| crystal | method | remark | result |
|---|---|---|---|
| MgPd deposited on ZnTe(110) | ML-r²SCAN | - | specific interface energy γ<sub>i</sub> 0.47 J/m2 |
| non-crystalline Si–Ca–O–N (30.9 at.% Si, 5.9 at.% Ca, 54.4 at.% O and 8.9 at.% N) | ML-r2SCAN+rVV10 | a learned potential made the glass | Young's modulus 83 GPa |